Values estimated by a neural network for possibly hypothetical materials.

Task: estimate the ML-r2SCAN+rVV10 and PBEsol result for Cs2CeI6 (space group Fm-3m).
Answer: optical dielectric constant 5.30

Q: What does ML-r²SCAN give for tetragonal beryllium zinc lead sulfide BeZnPb2S6 (space group P42/mnm, #136)?
A: The ε∞ (r2SCAN) is 9.3.

Q: What does ML-HSE give for tetragonal Ba3BrInSe4 (space group I4/mcm, #140)?
A: The optical dielectric constant is 5.19.

Q: What does ML-HSE give for monoclinic Mn2Na3O6Sb (space group C2/m, #12)?
A: The optical dielectric constant is 3.29.

Q: What does ML-HSE give for orthorhombic yttrium oxide bromide (YOBr) (space group Pmmn, #59)?
A: The optical dielectric constant is 3.36.

Task: estimate the ML-HSE result for tetragonal AgAlS4Si (space group I-4, #82).
Answer: optical dielectric constant 4.83

Q: What does ML-HSE give for BaNd2NiO5 (space group P4/mbm)?
A: The optical dielectric constant is 4.40.

Q: What does ML-r²SCAN give for rhombohedral yttrium cadmium sulfide Y2CdS4 (space group R-3m, #166)?
A: The optical dielectric constant is 5.49.

Q: What does ML-HSE give for triclinic B2LaO6Sc (space group P-1, #2)?
A: The optical dielectric constant is 3.33.

Task: estimate the ML-r²SCAN result for tetragonal BiLaO2Te (space group I4mm, #107).
Answer: ε∞ (r2SCAN) 9.4

Q: What does ML-r²SCAN give for GeNbSe4 (space group Cmc21)?
A: The ε∞ (r2SCAN) is 10.8.

Q: What does ML-r²SCAN give for KVTeO6 (space group R3m)?
A: The ε∞ (r2SCAN) is 4.29.

Q: What does ML-r²SCAN give for tetragonal potassium scandium selenide KScSe4 (space group P4/nbm, #125)?
A: The ε∞ (r2SCAN) is 7.40.

Task: estimate the ML-r2SCAN+rVV10 and HSE06 result for monoclinic BCs6Sb3 (space group P21/m, #11).
Answer: optical dielectric constant 6.06

Task: estimate the ML-HSE result for cubic potassium silver sulfide KAg3S2 (space group Fd-3m, #227).
Answer: optical dielectric constant 4.92

Q: What does ML-r2SCAN0 give for monoclinic calcium tin oxide Ca2Sn3O8 (space group P21/m, #11)?
A: The optical dielectric constant is 3.18.